Estimated by a model fitted to DFT

zinc-blende InP (space group F-43m), Nb on In's site next to O on P's site
functional: ML-estimated HSE06
binding energy of the complex (> 0 is attractive) for EF at the CBM: 0.67 eV

β-trisilicon tetranitride, (O_N + Nb_Si) complex
functional: ML-HSE06
binding energy of the complex (> 0 is attractive) for (Nb_Si-O_N)′′′ from Nb_Si′′ + O_N′: 1.72 eV

rutile titanium(IV) oxide, complex formed by vanadium at an interstitial site and a Mn-for-Ti substitution
functional: ML-predicted HSE06
binding energy of the complex (> 0 is attractive) for (Mn_Ti-vanadiumᵢ)• from Mn_Ti′ + vanadiumᵢ••: 0.54 eV

MgO (space group Fm-3m), Fe on Mg's site next to Li on Mg's site
functional: surrogate HSE06
binding energy of the complex (> 0 is attractive) for EF at midgap: 0.56 eV

4H-carborundum (space group No. 186), (Se_C + O_C) complex
functional: ML-predicted HSE06
binding energy of the complex (> 0 is attractive) for (O_C-Se_C)• from O_C× + Se_C•: 1.16 eV

hexagonal lanthanum sesquioxide, (Ge_La + Cl_O) complex
functional: ML-predicted HSE06
binding energy of the complex (> 0 is attractive) for (Cl_O-Ge_La)′′′ from Cl_O× + Ge_La′′′: 1.34 eV

wurtzite aluminium nitride (space group No. 186), (Sr_Al + Mn_Al) complex
functional: estimated HSE06
binding energy of the complex (> 0 is attractive) for (Mn_Al-Sr_Al)•• from Mn_Al• + Sr_Al•: 0.53 eV

o-hafnium(IV) oxide (space group No. 29), (Ti_Hf + Sn_Hf) complex
functional: ML-HSE06
binding energy of the complex (> 0 is attractive) for EF at the CBM: -0.31 eV

monoclinic ZrO2 (space group P21/c), Ag on Zr's site next to interstitial K
functional: estimated HSE06
binding energy of the complex (> 0 is attractive) for (Ag_Zr-Kᵢ)′ from Ag_Zr′′ + Kᵢ•: 1.12 eV

disilicon dinitride oxide (space group No. 36), (Oᵢ + La_Si) complex
functional: ML-HSE06
binding energy of the complex (> 0 is attractive) for (La_Si-Oᵢ)× from La_Si× + Oᵢ×: 1.25 eV

molybdenite (moly disulfide) (space group No. 194), (Naᵢ + Sc_Mo) complex
functional: surrogate HSE06
binding energy of the complex (> 0 is attractive) for (Sc_Mo-Naᵢ)′ from Sc_Mo′′ + Naᵢ•: 0.87 eV

diamond cubic elemental silicon, (Mnᵢ + C_Si) complex
functional: ML-estimated HSE06
binding energy of the complex (> 0 is attractive) for (C_Si-Mnᵢ)• from C_Si× + Mnᵢ•: 0.07 eV

ordered Hf₀.₅Zr₀.₅O₂ (space group No. 7), (Naᵢ + N_O) complex, atomically ordered alloy
functional: ML-estimated HSE06
binding energy of the complex (> 0 is attractive) for (N_O-Naᵢ)•••• from N_O••• + Naᵢ•: -0.32 eV

diamond-cubic Ge (space group Fd-3m), interstitial K next to interstitial O
functional: ML-HSE06
binding energy of the complex (> 0 is attractive) for EF at midgap: 0.39 eV

zircon-type ZrSiO₄, (Cᵢ + Va_Si) complex
functional: ML-predicted HSE06
binding energy of the complex (> 0 is attractive) for (Va_Si-Cᵢ)′′ from Va_Si′′′ + Cᵢ•: 5.78 eV

quartz (silicon(IV) oxide) (space group No. 154), (Va_Si + N_O) complex
functional: estimated HSE06
binding energy of the complex (> 0 is attractive) for (N_O-Va_Si)′′′ from N_O′ + Va_Si′′: 1.03 eV

monoclinic gallium sesquioxide, (Ge_Ga + C_Ga) complex
functional: ML-HSE06
binding energy of the complex (> 0 is attractive) for (C_Ga-Ge_Ga)× from C_Ga• + Ge_Ga• + 2 e⁻: 0.46 eV

wurtzite GaN (space group P63mc), vacancy of N next to interstitial Li
functional: estimated HSE06
binding energy of the complex (> 0 is attractive) for neutral pair from neutral constituents: 1.3 eV

α-calcium difluoride, (Re_Ca + Mn_Ca) complex
functional: ML-predicted HSE06
binding energy of the complex (> 0 is attractive) for (Mn_Ca-Re_Ca)• from Mn_Ca× + Re_Ca•: 0.58 eV

α-aluminum(III) oxide, (Cuᵢ + Re_Al) complex
functional: ML-estimated HSE06
binding energy of the complex (> 0 is attractive) for neutral pair from neutral constituents: 2.66 eV

zinc-blende GaAs (space group F-43m), Fe on Ga's site next to Ga on As's site
functional: ML-estimated HSE06
binding energy of the complex (> 0 is attractive) for neutral pair from neutral constituents: 0.89 eV

bixbyite diindium trioxide, (Kᵢ + Fᵢ) complex
functional: estimated HSE06
binding energy of the complex (> 0 is attractive) for neutral pair from neutral constituents: 2.3 eV

sphalerite-type cadmium(II) telluride, (Kᵢ + N_Te) complex
functional: estimated HSE06
binding energy of the complex (> 0 is attractive) for (N_Te-Kᵢ)× from N_Te′ + Kᵢ•: 0.48 eV

indium gallium zinc oxide (space group No. 10), (Te_O + Sc_Ga) complex, atomically ordered alloy
functional: ML-estimated HSE06
binding energy of the complex (> 0 is attractive) for (Sc_Ga-Te_O)•• from Sc_Ga× + Te_O••: 0.31 eV

2H-tungsten(IV) selenide, (Va_Se + Na_W) complex
functional: surrogate HSE06
binding energy of the complex (> 0 is attractive) for (Na_W-Va_Se)× from Na_W× + Va_Se×: 1.66 eV

zinc-blende gallium monophosphide, (Mn_Ga + In_Ga) complex
functional: ML-HSE06
binding energy of the complex (> 0 is attractive) for (In_Ga-Mn_Ga)′ from In_Ga× + Mn_Ga′: 0.04 eV

rhombohedral LaAlO3 (space group R-3c), interstitial Cu next to interstitial Mn
functional: ML-predicted HSE06
binding energy of the complex (> 0 is attractive) for EF at the VBM: -1.49 eV

zinc-blende ZnS (space group No. 216), (Na_Zn + Al_Zn) complex
functional: ML-predicted HSE06
binding energy of the complex (> 0 is attractive) for (Al_Zn-Na_Zn)× from Al_Zn• + Na_Zn′: 0.52 eV

zinc-blende SiGe (space group F-43m), N on Ge's site next to interstitial Cu, an ordered alloy
functional: surrogate HSE06
binding energy of the complex (> 0 is attractive) for EF at the VBM: 0.2 eV

ZnTe (space group F-43m), Ga on Zn's site next to N on Te's site
functional: ML-HSE06
binding energy of the complex (> 0 is attractive) for (Ga_Zn-N_Te)× from Ga_Zn• + N_Te′: 0.6 eV

cubic scandium sesquioxide (space group No. 206), (Re_Sc + Lu_Sc) complex
functional: estimated HSE06
binding energy of the complex (> 0 is attractive) for (Lu_Sc-Re_Sc)••• from Lu_Sc× + Re_Sc•••: 0.03 eV

α-quartz germanium(IV) oxide (space group No. 152), (S_O + Ga_Ge) complex
functional: ML-estimated HSE06
binding energy of the complex (> 0 is attractive) for (Ga_Ge-S_O)• from Ga_Ge× + S_O•: 2.49 eV